## orthorhombic Cu3ZnBeO5 [Pmna, no. 53]
ML-r2SCAN+U results
magnetic transition temperature (MFA): 133 K